# Surrogate-model predictions for known or invented materials (not calculations)

ML-DFT-HSE06 gives NiC8H12Sb4 [I212121] a predicted SOC-corrected band gap of 1.7 eV.
ML-r2SCAN shifted to the HSE06 gap gives SiF4 (silicon tetrafluoride) [P2_12_12_1] a birefringence at a wavelength of 589 nm of 0.004.
ML-r2SCAN+rVV10 shifted to the HSE06 gap predicts that Na2TlInTcCl8 [P-1] has a long-wavelength Δn of 0.07.
ML-DFT-r2SCAN predicts that CuZn6Pd5 [C2/m] has a reflectance at the local minimum of the reflection spectrum of 41 %.
ML-DFT-r2SCAN gives La7ThGe14BiSb15 [Pmm2] an energy of formation including the spin-orbit interaction of -0.6 eV atom⁻¹.
ML-DFT-r2SCAN predicts that Gd2AuO4 [I4/mmm] has an imaginary part of the dielectric function at 633 nm of 1.
ML-DFT-r2SCAN gives K4NaLiC12N18 [P-1] a C13 of 15 GPa.
ML-r2SCAN+rVV10 gives Ba14Ga4Sn2Bi15Sb2 [C2/m] a CIELAB lightness L* of 71.